Machine-learning estimates, not calculations

With surrogate r2SCAN+rVV10, we obtain for Cmce CoGe2(111) with a Fd-3m SrPd2(100) overlayer a work of separation of 2.55 J m⁻².
With surrogate r2SCAN+rVV10, we obtain for Fm-3m Pb(100) with a P6/mmm BaAg5(11-21) overlayer a work of separation of 1.25 J m⁻².
Calculations on Pm-3m HfIr3(100) with an Im-3m Mo(100) overlayer with surrogate r2SCAN+rVV10 yield a work of separation of 5.84 J m⁻².
Calculations on R-3m Ti8C5(01-12) on P63/mmc AlTi4N3(0001) with surrogate r2SCAN+rVV10 yield a work of separation of 3.91 J m⁻².
Calculations on P63/mmc Pt2Si3(0001) with a C2/m Ni3Sn4(001) overlayer with surrogate r2SCAN+rVV10 yield a work of separation of 2.06 J m⁻².
Calculations on R-3m RbTbSe2(10-14) with a Pnnm NiSb2(010) overlayer with surrogate r2SCAN+rVV10 (remark: this method failed a lab check: work of separation) yield a work of separation of 0.4 J m⁻².
With surrogate r2SCAN+rVV10, we obtain for Pm-3m HoRh(100) on C2/m In2Ge2O7(010) (remark: this method failed a lab check: work of separation) a work of separation of 3.41 J m⁻².
With surrogate r2SCAN+rVV10, we obtain for Ce(111) bonded to MoSi-terminated A15-type Mo3Si(001) (remark: this method has passed no lab check, and failed one on pairs that react) a work of separation of 3.18 J m⁻².
With surrogate r2SCAN+rVV10, we obtain for R-3m Ge4As2Te7(0001) with a Pbcn Mo2C(101) overlayer (remark: this method failed a lab check: work of separation) a work of separation of 1.84 J m⁻².
With surrogate r2SCAN+rVV10, we obtain for Fm-3m Au(111) on Cmmm BiTi8O7(010) a work of separation of 2.21 J m⁻².
With surrogate r2SCAN+rVV10, we obtain for Im-3m W(100) with a Pm-3m Pd3Sn(100) overlayer a work of separation of 4.67 J m⁻².
Calculations on Ni(001) bonded to B-terminated aluminium diboride-type ScB2(11−21) with surrogate r2SCAN+rVV10 (remark: this method has passed no lab check, and failed one on pairs that react) yield a work of separation of 4.89 J m⁻².
With surrogate r2SCAN+rVV10, we obtain for Ag(001) on Re-ended ReB2(0001) (rhenium diboride structure) (remark: this method has passed no lab check, and failed one on pairs that react) a work of separation of 3.03 J m⁻².
With surrogate r2SCAN+rVV10, we obtain for Pm-3m HfIr3(111) with an I4/mmm ZrAl3(001) overlayer a work of separation of 4.7 J m⁻².
Calculations on Cmc21 Ag5SbS4(110) with a R-3m SrSn2As2(0001) overlayer with surrogate r2SCAN+rVV10 (remark: this method failed a lab check: work of separation) yield a work of separation of 0.45 J m⁻².
With surrogate r2SCAN+rVV10, we obtain for R-3m Y2C(0001) with an I4/mcm Mo5Si3(101) overlayer a work of separation of 2.91 J m⁻².